Within ML-r2SCAN meta-GGA, ScSi on InGaAs2(110) is found to have a specific interface energy γi of -0.16 J/m².